Estimates, from a fitted model

# ML-estimated E_g [eV]; ML-estimated Young's modulus [gigapascals]; ML-estimated highest phonon frequency [wavenumbers]; ML-estimated bulk modulus [gigapascals]
Zr0.15Ti0.85S3 1.10 65 558 46.5
LiGaS1.2O0.8 4.24 80 624 61
Zn0.9991V0.0009S 3.71 90 305 77
Dy2Cr2CoSe7 0.62 90 261 66
Li2Zn3H2Se3O12Cl4 4.70 40 1679 29.4
PbS2 1.08 63 471 56
Bi0.17Y0.83PO4 5.21 130 1103 108
Co1.3Ni0.7IrO4 1.13 150 672 185
Rb3Ta2AsSe11 1.53 24 321 18.2
Ga1.8Cu0.3Se2.7 1.88 63 281 46.8
CsYb2Cl5 2.91 33 246 24.5
Sr0.94Ca0.06O2 4.44 100 843 84
ZnCu5O6 1.60 90 611 124
Zn0.3Co0.7Ga2O4 (Fd-3m, #227) 3.38 210 739 205
Li2HgGeSe4 (Pmn21) 1.74 38 385 39.1
BiH3Br2O8 3.69 38 1833 28.7